{"formula": "non-crystalline Se0.53Ge0.28Sb0.19", "xc": "ML-r2SCAN meta-GGA", "remark": "a learned potential made the glass", "low-frequency dielectric constant": 20.6}
{"formula": "amorphous Sn28Ge10As33Te29", "xc": "ML-r2SCAN meta-GGA", "remark": "a learned potential made the glass", "low-frequency dielectric constant": 33.3}
{"formula": "non-crystalline Nb0.68Lu0.28Ti0.04Ox", "xc": "ML-r2SCAN meta-GGA", "remark": "a learned potential made the glass", "low-frequency dielectric constant": 19.7}
{"formula": "amorphous Zr45H55 at 1.760 g/cm³", "xc": "ML-r2SCAN meta-GGA", "remark": "a learned potential made the glass", "low-frequency dielectric constant": 15.2}
{"formula": "non-crystalline S0.56Ge0.32P0.12", "xc": "ML-r2SCAN meta-GGA", "remark": "a learned potential made the glass", "low-frequency dielectric constant": 9.9}
{"formula": "non-crystalline Se0.34La0.27Te0.25Ge0.14", "xc": "ML-r2SCAN meta-GGA", "remark": "a learned potential made the glass", "low-frequency dielectric constant": 23.4}
{"formula": "amorphous In85Ga8Ge7 oxide", "xc": "ML-r2SCAN meta-GGA", "remark": "a learned potential made the glass", "low-frequency dielectric constant": 15.4}
{"formula": "non-crystalline Ti0.36La0.36Zr0.28Ox", "xc": "ML-r2SCAN meta-GGA", "remark": "a learned potential made the glass", "low-frequency dielectric constant": 24.8}
{"formula": "amorphous Fe60Ba40 oxide", "xc": "ML-r2SCAN meta-GGA", "remark": "a learned potential made the glass", "low-frequency dielectric constant": 13.4}
{"formula": "non-crystalline boron oxide", "xc": "ML-r2SCAN meta-GGA", "remark": "a learned potential made the glass", "low-frequency dielectric constant": 3.67}
{"formula": "non-crystalline aluminum phosphorus silicon oxynitride (Al0.55P0.3Si0.15O0.823N0.701)", "xc": "ML-r2SCAN meta-GGA", "remark": "a learned potential made the glass", "low-frequency dielectric constant": 8.2}
{"formula": "amorphous Ti43Co32Hf25 oxide", "xc": "ML-r2SCAN meta-GGA", "remark": "a learned potential made the glass", "low-frequency dielectric constant": 21.6}